LaNbSe4 (space group C2/c, No. 15), Eu substitutional on Nb (EuNb) / ML-r²SCAN+rVV10 with HSE06 band edges (remark: further charges may be stable) / (1+/0) charge transition level above the VBM: 0.19 eV
Si14H10O6Mo (space group C2/m, No. 12) / ML-HSE06 / predicted band gap: 2.28 eV
LaYAl2Au2 (space group P6/mmm, No. 191) / ML-r2SCAN / E_f: -0.79 eV per atom
Rh(111) on MgTiO3(10−14) (ilmenite structure) / ML-r²SCAN+rVV10 with HSE06 band edges / electron injection barrier: 1.54 eV
HfZr3Ni3Sn5 (space group Cm, No. 8) / ML-r2SCAN / compression modulus: 121 GPa
amorphous Zn73Se27 oxide / ML-r²SCAN+rVV10 (remark: a learned potential made the glass) / Young's modulus: 70 GPa
In0.1875Ga0.8125Sb/magnesium telluride heterojunction, coherently strained to (001)-oriented In0.75Al0.25As / ML-HSE06 + SOC (remark: this method failed a lab check) / Ev(In0.1875Ga0.8125Sb) - Ev(MgTe): 1.49 eV
Ni4Cu5 (space group P-3m1, No. 164), (0001) surface / an ML model of the study of adsorption in HSE06+D4 (starting from r²SCAN's structures) / adsorption energy E_ads of OH calculated using HSE06 with the D4 dispersion correction: -0.04 eV